# A fitted model's guesses for possibly hypothetical materials (not calculations)

At the ML-HSE06 level, the (001) surface of Sc2SnO5 (Pnma) (from the bulk band edges) shows an electron affinity χ of 3.10 eV. According to ML-r2SCAN+rVV10, Ir (111) on a K₂PtCl₆ (110) substrate has a shortest nearest-neighbor distance across the interface of 2.37 angstrom. At the ML-r²SCAN level, Mn₄Co₃Si (Pm, #6) shows a Fermi-level spin polarization of 9 %. At the ML-r²SCAN level, ScMg (Pmmn, #59) shows an abs. cross section per particle volume (small sphere in water, 700–1350 nm) of 5.69 μm²/μm³. According to ML-HSE06, YMnFeO₄ (P4₁22, #91) has an estimated minimum direct band gap of 2.63 eV. At the ML-r²SCAN level, MgZn4S5 (Imm2) shows a theoretical density of 3.64 g cm⁻³. According to ML-r²SCAN, SrSn6 (P4/nbm) has a bulk modulus under hydrostatic loading of 39 GPa. At the ML-r²SCAN level, Y₅Ir₂Si₂ (Cmce, #64) shows an interband imaginary permittivity ε″ at 3 eV of 12.7. At the ML-r2SCAN+rVV10 level, Bi (0001) bonded to CeO₂ (110) (remark: this method failed a lab check) shows a metal–substrate work of adhesion W_a (not exceeding 2σ_metal) of 0.417 J/m². At the ML-r²SCAN level, silver tetrachloroaurate (Immm, #71) shows a minimum lattice thermal conductivity of 0.336 W m-1 K-1. According to ML-HSE06, antisite selenium on the cadmium sublattice in Mg₄CdSe₅ (I4̄m2, #119) (remark: further charges may be stable) has a (0/+) CTL below the CBM of 2.23 eV. According to ML-r2SCAN+rVV10 shifted to the HSE06 gap, Sr3ZnSi2O8 (P63/m) has an ideal solar cell efficiency for a 0.5 μm thick absorber with direct absorption only of 0.0 %.